crystal  functional  remark  n-type Schottky barrier [eV]
YSi(010) [Cmcm] on top of LiTa₃O₈(110) [C2/c]  ML-r2SCAN+rVV10 with HSE06 band edges  this method failed a lab check  0.30
Fm-3m ZrC(100) on I-42m Cu2ZnGeSe4(001)  ML-r2SCAN+rVV10 with HSE06 band edges  this method failed a lab check  0.24
Au(110) [Fm3̄m] on top of InP(100) [F4̄3m], coincidence cell 3  ML-r2SCAN+rVV10 with HSE06 band edges  this method failed a lab check  0.54
Ir(111) [Fm3̄m] on top of KO(010) [Cmce]  ML-r2SCAN+rVV10 with HSE06 band edges  this method failed a lab check  3.26
Mo₅Ge₃(110) [I4/mcm] on top of RuSi(100) [P2₁3]  ML-r2SCAN+rVV10 with HSE06 band edges  this method failed a lab check  0.39
Rh(100) [Fm3̄m] on top of SrS(100) [Fm3̄m]  ML-r2SCAN+rVV10 with HSE06 band edges  this method failed a lab check  0.88
YSi₂(103) [I4₁/amd] on top of Ba₂SnO₄(001) [I4/mmm]  ML-r2SCAN+rVV10 with HSE06 band edges  this method failed a lab check  0.73
HfTe₂(0001) [P3̄m1] on top of BiNbO₄(100) [Pnna], coincidence cell 2  ML-r2SCAN+rVV10 with HSE06 band edges  this method failed a lab check  1.43
Ho(101̄0) [P6₃/mmc] on top of SrTiO₃(100) [Pm3̄m]  ML-r2SCAN+rVV10 with HSE06 band edges  this method failed a lab check; 4f levels left out  0.08
Mo₃B₂(110) [P4/mbm] on top of TlGaF₄(001) [P4/mmm]  ML-r2SCAN+rVV10 with HSE06 band edges  this method failed a lab check  1.24
Ni₃S₂(101̄1) [R32] on top of AlN(101̄0) [P6₃mc]  ML-r2SCAN+rVV10 with HSE06 band edges  this method failed a lab check  3.16
NbPd₃(001) [I4/mmm] on top of K₃OI(100) [Pm3̄m]  ML-r2SCAN+rVV10 with HSE06 band edges  this method failed a lab check  -0.15